Machine-learning estimates, not calculations

Task: estimate the ML-estimated r²SCAN+rVV10 result for Pm-3m TbHg(110) on Fm-3m Cu(100).
Answer: work of separation W_sep 2.67 J/m2

Task: estimate the ML-estimated r²SCAN+rVV10 result for P63/mmc Nb2AlC(10-10) on Pm-3m MgPd(110).
Answer: work of separation W_sep 1.97 J/m2

Q: What does ML-estimated r²SCAN+rVV10 give for GeTe (11-20) (R3m) on GaF3 (10-14) (R-3c)?
A: The work of separation W_sep is 0.54 J/m2.

Task: estimate the ML-estimated r²SCAN+rVV10 result for SiS2 (010) (Ibam) on MgGeP2 (001) (I-42d).
Answer: work of separation W_sep 0.61 J/m2

Q: What does ML-estimated r²SCAN+rVV10 give for I41/amd YPO4(100) on P-3m1 La2O3(0001)?
A: The work of separation W_sep is 1.42 J/m2.

Q: What does ML-estimated r²SCAN+rVV10 give for P63/mmc Zr(10-11) on P6/mmm YCu5(10-10)?
A: The work of separation W_sep is 3.33 J/m2.

Task: estimate the ML-estimated r²SCAN+rVV10 result for Fe2O3 (10-11) (R-3c) on CdAs2O6 (10-12) (P-31m).
Answer: work of separation W_sep 0.85 J/m2

Task: estimate the ML-estimated r²SCAN+rVV10 result for Ta5Si3 (110) (I4/mcm) on Mo2C (010) (Pbcn).
Answer: work of separation W_sep 5.8 J/m2